Estimates for ideal, clean interfaces

## Fd-3m LaPt2(111) on Fm-3m RbCl(100)
ML-estimated r2SCAN+rVV10 results
remark: this method failed a lab check: work of separation
interfacial work of separation: 0.5 J m⁻²

## YSi(111) on Ti(10-11)
ML-estimated r2SCAN+rVV10 results
interfacial work of separation: 3.2 J m⁻²

## Fm-3m DyH2(111) on P21/c ZrO2(110)
ML-estimated r2SCAN+rVV10 results
remark: this method failed a lab check: work of separation
interfacial work of separation: 1.5 J m⁻²

## RuAl(110) on InTaO4(010)
ML-estimated r2SCAN+rVV10 results
remark: this method failed a lab check: work of separation
interfacial work of separation: 1.9 J m⁻²

## Cmcm LaRh(001) on P6/mmm VB2(10-11)
ML-estimated r2SCAN+rVV10 results
interfacial work of separation: 2.5 J m⁻²

## P-3m1 Ta2C(01-11) on Pm-3m ThTe(110)
ML-estimated r2SCAN+rVV10 results
interfacial work of separation: 2.2 J m⁻²

## Pnma NiGe(101) on Cmcm ScGe(111)
ML-estimated r2SCAN+rVV10 results
interfacial work of separation: 2.6 J m⁻²

## PrCd(110) on Zr3Si(100)
ML-estimated r2SCAN+rVV10 results
interfacial work of separation: 2.5 J m⁻²

## Pbam Ru5Si3(110) on Pm-3m AuZn(111)
ML-estimated r2SCAN+rVV10 results
interfacial work of separation: 3.1 J m⁻²

## TiSi2(010) (C49 structure)/Ag(111) interface
ML-estimated r2SCAN+rVV10 results
remark: this method has passed no lab check, and failed one on pairs that react
interfacial work of separation: 2.4 J m⁻²

## Ra(110) on Mg(0001)
ML-estimated r2SCAN+rVV10 results
interfacial work of separation: 0.9 J m⁻²

## RuAl(110) on AgYTe2(101)
ML-estimated r2SCAN+rVV10 results
remark: this method failed a lab check: work of separation
interfacial work of separation: 1.8 J m⁻²